Ir<sub>6</sub>YGe<sub>4</sub> (space group P-6m2) was studied in ML-DFT (r2SCAN), where its plasma frequency ω<sub>p</sub> equals 2.87 eV.
The (310) surface of DySc6RhO12 (space group P21212) was studied in ML-r²SCAN+rVV10 (remark: 4f levels left out), where its ionization energy equals 4.80 eV.
Within ML-HSE06 + SOC, Hg<sub>0.4375</sub>Cd<sub>0.5625</sub>S<sub>0.375</sub>Se<sub>0.625</sub>/GaAs grown on AlSb(001) (remark: this method failed a lab check) is found to have an electron barrier from Hg<sub>0.4375</sub>Cd<sub>0.5625</sub>S<sub>0.375</sub>Se<sub>0.625</sub> into GaAs of 0.31 eV.
Within ML-r²SCAN+rVV10, Cr3Te2Se2 (space group I4/m) is found to have a bulk modulus B of 58 GPa.